These calculated values have been blurred a little, so none is exact

We ran approximate r2SCAN on interstitial F (F_i) diffusion in Ga2O3 [C2/m, no. 12] (β-phase, singly negative) and found that its migration energy (Em) parallel to [0 1 0] is 0.56 eV.

We ran approximate r2SCAN on interstitial Hf (Hf_i) diffusion in C [Fd-3m, no. 227] (diamond-cubic, net charge 0) and found that its migration barrier for 3D percolation is 3.34 eV.